Values estimated by a neural network for materials that may not exist (not first-principles results).

We ran an ML model of the study of a defect (r²SCAN, against HSE06's band edges) on Zn in an interstitial position in sillenite Bi₁₂GeO₂₀ (remark: further charges may be stable) and found that its defect formation energy for a midgap Fermi level, minimized over the allowed atomic chemical potentials is 1.54 eV. We ran ML-r²SCAN+rVV10 with HSE06 band edges on a N substitutional on As in Cd₂Ge₂As₃P (C2) (at the allowed chemical potentials that minimize its formation energy) (remark: further charges may be stable) and found that its formation energy with the Fermi level at midgap is 2.04 eV. We ran ML-r²SCAN with HSE06 band edges on Tb vacancy in Tb2ZnS4 (P-1) (in the growth that favours it most) (remark: further charges may be stable) and found that its formation energy with the Fermi level at midgap is 1.95 eV. We ran ML-r²SCAN+rVV10 with HSE06 band edges on a N substitutional on Se in Ga₂TeSe₂ (I4₁md) (at the allowed chemical potentials that minimize its formation energy) (remark: further charges may be stable) and found that its formation energy with the Fermi level at midgap is 1.65 eV.